Estimates for ideal, clean interfaces

[ML-estimated r2SCAN+rVV10] monoclinic CuAl(11-2) on a hexagonal Y5Ge3(10-10) substrate: work of separation = 2.84 J/m²
[ML-estimated r2SCAN+rVV10] cubic BaNbO3(110) on a rhombohedral BaTiO3(11-20) substrate (remark: this method failed a lab check: work of separation): work of separation = 3.28 J/m²
[ML-estimated r2SCAN+rVV10] cubic Nb3Pt(100) on a β-W(100) substrate: work of separation = 6.75 J/m²
[ML-estimated r2SCAN+rVV10] hexagonal CrSb(0001) on a tetragonal TaTe4(100) substrate: work of separation = 1.33 J/m²
[ML-estimated r2SCAN+rVV10] Pmc21 InGaN2(110) [wurtzite (10-10)] on P-3m1 SrMg2As2(10-11): work of separation = 1.29 J/m²
[ML-estimated r2SCAN+rVV10] hexagonal Zr5Si3(10-10) on a perovskite CaSnO3(100) substrate (remark: this method failed a lab check: work of separation): work of separation = 3.63 J/m²
[ML-estimated r2SCAN+rVV10] R-3m Bi2GeTe4(0001) on I4/mmm Bi2O2Se(103): work of separation = 0.35 J/m²
[ML-estimated r2SCAN+rVV10] orthorhombic CoGe2(201) on a cubic RbAu(110) substrate (remark: this method failed a lab check: work of separation): work of separation = 0.93 J/m²
[ML-estimated r2SCAN+rVV10] monoclinic Li3TaO4(001) on a tetragonal Ba2CaWO6(110) substrate: work of separation = 1.94 J/m²
[ML-estimated r2SCAN+rVV10] body-centered tetragonal In(001) on a rhombohedral PdCoO2(0001) substrate: work of separation = 3.62 J/m²
[ML-estimated r2SCAN+rVV10] rhombohedral NaBiO3(0001) on a SnSe(100) (Pnma) substrate: work of separation = 0.4 J/m²
[ML-estimated r2SCAN+rVV10] B2 HoRh(111) on a rhombohedral AlF3(0001) substrate (remark: this method failed a lab check: work of separation): work of separation = 1.73 J/m²
[ML-estimated r2SCAN+rVV10] R-3m CdCl2(0001) on Pnma SrY2O4(001): work of separation = 0.59 J/m²
[ML-estimated r2SCAN+rVV10] hexagonal Tb(10-10) on an orthorhombic AlInN2(100) [wurtzite (11-20)] substrate (remark: this method failed a lab check: work of separation): work of separation = 3.07 J/m²
[ML-estimated r2SCAN+rVV10] cubic Nb3Pt(111) on a bcc V(111) substrate: work of separation = 5.46 J/m²
[ML-estimated r2SCAN+rVV10] matlockite-type LaOBr(001) covered by CuPd(110) (remark: this method failed a lab check: a work of adhesion's change between two substrates): work of separation = 0.58 J/m²
[ML-estimated r2SCAN+rVV10] cubic ZrRh3(110) on an orthorhombic Cu3Ge(001) substrate: work of separation = 3.53 J/m²
[ML-estimated r2SCAN+rVV10] Fm-3m Al(110) on Pm-3m NbIr3(100): work of separation = 5.64 J/m²
[ML-estimated r2SCAN+rVV10] tetragonal MnAl(001) on a face-centered cubic Ag(110) substrate: work of separation = 2.71 J/m²
[ML-estimated r2SCAN+rVV10] rhombohedral Y2C(0001) on a rhombohedral Sr2NI(0001) substrate (remark: this method failed a lab check: work of separation): work of separation = 0.47 J/m²
[ML-estimated r2SCAN+rVV10] orthorhombic Ti9Se2(010) on a hexagonal Hf3Al3C5(0001) substrate: work of separation = 2.16 J/m²
[ML-estimated r2SCAN+rVV10] hexagonal C(0001) on a fcc Pb(100) substrate: work of separation = 0.36 J/m²
[ML-estimated r2SCAN+rVV10] hexagonal Mg(0001) on a rhombohedral Ni3S2(10-11) substrate: work of separation = 1.58 J/m²
[ML-estimated r2SCAN+rVV10] face-centered cubic Ag(111) on a rhombohedral NaHF2(11-20) substrate (remark: this method failed a lab check: work of separation): work of separation = 0.37 J/m²
[ML-estimated r2SCAN+rVV10] orthorhombic V3B4(110) on a cubic ZrRu(100) substrate: work of separation = 4.51 J/m²
[ML-estimated r2SCAN+rVV10] tetragonal Ti5Te4(100) on a cubic ZnS(111)B substrate (remark: this method failed a lab check: work of separation): work of separation = 0.32 J/m²
[ML-estimated r2SCAN+rVV10] P4/mcc TaTe4(100) on Pm-3m LaSn3(100): work of separation = 1.15 J/m²
[ML-estimated r2SCAN+rVV10] L12 NbIr3(111) on a NaCl-type HoS(100) substrate: work of separation = 2.47 J/m²
[ML-estimated r2SCAN+rVV10] hexagonal MgTe(10-10) on a monoclinic ZrSe3(001) substrate: work of separation = 0.23 J/m²
[ML-estimated r2SCAN+rVV10] CsCl-type NdZn(111) on a L12 VIr3(111) substrate: work of separation = 3.67 J/m²
[ML-estimated r2SCAN+rVV10] orthorhombic Ag2O3(010) on a tetragonal ZrO2(100) substrate: work of separation = 2.35 J/m²
[ML-estimated r2SCAN+rVV10] cubic ScAl3(111) on an orthorhombic Cu3Ge(100) substrate: work of separation = 2.56 J/m²